| Formula | Method | Remark | Result |
|---|---|---|---|
| F-43m BP(110)/Pnma YScO3(110) | ML-r2SCAN+rVV10 with HSE06 band edges | - | valence band offset ΔEv (positive if lower in YScO3) 3.2 eV |
| Fm-3m PbF2(111) on P-3m1 CaMg2As2(0001) | ML-r2SCAN+rVV10 with HSE06 band edges | - | valence band offset ΔEv (positive if lower in CaMg2As2) -3.8 eV |
| Fm-3m KCl(100)/I-42d CuGaS2(101), coincidence cell 2 | ML-r2SCAN+rVV10 with HSE06 band edges | - | valence band offset ΔEv (positive if lower in CuGaS2) -2.4 eV |
| Cmce Ta3I7(001) on F-43m Li2AgSb(100) | ML-r2SCAN+rVV10 with HSE06 band edges | - | valence band offset ΔEv (positive if lower in Li2AgSb) -1.4 eV |
| I4/mmm Pr2O2Te(103) on P42/mnm MnF2(100), fit 2 | ML-r2SCAN+rVV10 with HSE06 band edges | 4f levels left out | valence band offset ΔEv (positive if lower in MnF2) 2.1 eV |
| Fd-3m Mg2GeO4(110)/Fd-3m MgAl2O4(111) | ML-r2SCAN+rVV10 with HSE06 band edges | - | valence band offset ΔEv (positive if lower in MgAl2O4) -0.6 eV |
| R-3c InF3(10-14)/F-43m ScAs(110) | ML-r2SCAN+rVV10 with HSE06 band edges | - | valence band offset ΔEv (positive if lower in ScAs) -5.2 eV |
| Fm-3m KBr(100)/F-43m CdTe(110) | ML-r2SCAN+rVV10 with HSE06 band edges | - | valence band offset ΔEv (positive if lower in CdTe) -2.0 eV |
| I-42m Cu2HgGeS4(110)/I-42d CuGaSe2(101) | ML-r2SCAN+rVV10 with HSE06 band edges | - | valence band offset ΔEv (positive if lower in CuGaSe2) -0.2 eV |
| R-3m CuAlO2(01-12)/P21/c Ag2SiS3(10-1) | ML-r2SCAN+rVV10 with HSE06 band edges | - | valence band offset ΔEv (positive if lower in Ag2SiS3) 0.1 eV |
| Pm-3m Sr3BiN(110)/R-3c Al2O3(01-12) | ML-r2SCAN+rVV10 with HSE06 band edges | - | valence band offset ΔEv (positive if lower in Al2O3) 4.7 eV |
| Fd-3m Gd2Ti2O7(100)/R-3m CuRhO2(10-14) | ML-r2SCAN+rVV10 with HSE06 band edges | 4f levels left out | valence band offset ΔEv (positive if lower in CuRhO2) -1.8 eV |